Output of a DFT surrogate for materials that may not exist (not simulated directly)

Calculations on Ca3Zr2C4 (I4/mmm) with ML-r2SCAN+rVV10 yield an ε″ (interband, 0.75 eV) of 16.6.
Calculations on orthorhombic Mg3IrO5 (Pmn21, No. 31) with ML-r2SCAN yield an ε″ (interband, 0.75 eV) of 3.26.
With ML-r2SCAN, we obtain for IrZnAl5 (P4/mmm) an ε″ (interband, 0.75 eV) of 40.9.
With ML-r2SCAN, we obtain for rhombohedral La2SnF (R3m, No. 160) an ε″ (interband, 0.75 eV) of 17.4.
Calculations on tetragonal CaCuSn5 (P4/mmm, No. 123) with ML-r2SCAN yield an ε″ (interband, 0.75 eV) of 81.
With ML-r2SCAN, we obtain for tetragonal LaNi2Zn2 (I4/mmm, No. 139) an ε″ (interband, 0.75 eV) of 49.8.
With ML-r2SCAN, we obtain for Ca6LaGaPt6Au7 (Cmcm) an ε″ (interband, 0.75 eV) of 46.1.
With ML-r2SCAN, we obtain for tetragonal YScSiGeRu4C2 (P4/mmm, No. 123) an ε″ (interband, 0.75 eV) of 29.8.
With ML-r2SCAN+rVV10, we obtain for tetragonal CoBa2GaN (P4/mmm, No. 123) an ε″ (interband, 0.75 eV) of 31.6.
Calculations on tetragonal FeNi6Ga (P4/mmm, No. 123) with ML-r2SCAN yield an ε″ (interband, 0.75 eV) of 47.2.
Calculations on La2Au4Cu3Sn (P-4m2) with ML-r2SCAN yield an ε″ (interband, 0.75 eV) of 61.
Calculations on hexagonal ReP (P-6m2, No. 187) with ML-r2SCAN yield an ε″ (interband, 0.75 eV) of 15.9.
With ML-r2SCAN, we obtain for orthorhombic LaZn4In (Cmcm, No. 63) an ε″ (interband, 0.75 eV) of 53.
With ML-r2SCAN, we obtain for orthorhombic Ba3Mo4Sn4 (Immm, No. 71) an ε″ (interband, 0.75 eV) of 18.6.
With ML-r2SCAN, we obtain for hexagonal MnAu3 (P63/mmc, No. 194) an ε″ (interband, 0.75 eV) of 41.8.
Calculations on orthorhombic Mg6Ga5Ge (Cmmm, No. 65) with ML-r2SCAN yield an ε″ (interband, 0.75 eV) of 34.6.
With ML-r2SCAN, we obtain for orthorhombic LaRuAl4 (Pmma, No. 51) an ε″ (interband, 0.75 eV) of 20.0.
Calculations on orthorhombic Mg2Ag3Au3 (Pmmm, No. 47) with ML-r2SCAN yield an ε″ (interband, 0.75 eV) of 35.5.
Calculations on monoclinic Hf8La3 (C2/m, No. 12) with ML-r2SCAN yield an ε″ (interband, 0.75 eV) of 57.
Calculations on orthorhombic YNiAg (Cmcm, No. 63) with ML-r2SCAN yield an ε″ (interband, 0.75 eV) of 39.1.
With ML-r2SCAN, we obtain for hexagonal U2Fe3Pd (P63/mmc, No. 194) an ε″ (interband, 0.75 eV) of 67.
Calculations on Y15In3Cu2Pt4 (Pc) with ML-r2SCAN yield an ε″ (interband, 0.75 eV) of 42.9.
Calculations on tetragonal BRh5Cu (P4/mmm, No. 123) with ML-r2SCAN yield an ε″ (interband, 0.75 eV) of 95.
With ML-r2SCAN, we obtain for Hf5Cr4Cu (P4/mmm) an ε″ (interband, 0.75 eV) of 37.5.